ML estimates for possibly hypothetical materials

Formula, Method, Remark, Formation energy E_f [eV per atom]
"a-Si–Y–O–N (33.2 at.% Si, 1.4 at.% Y, 59.6 at.% O and 5.9 at.% N)", ML-r²SCAN, a learned potential made the glass, -2.73
a-GeSiSbS (atomic ratio Ge:Si:Sb:S = 34:3:25:38), ML-r2SCAN+D3, a learned potential made the glass, -0.11
a-GeAsTeSe (atomic ratio Ge:As:Te:Se = 36:32:13:19), ML-r2SCAN+D3, a learned potential made the glass, 0.02
"a-Mg–Y–O (44.5 at.% Mg, 4.4 at.% Y and 51.1 at.% O)", ML-r²SCAN, a learned potential made the glass, -2.79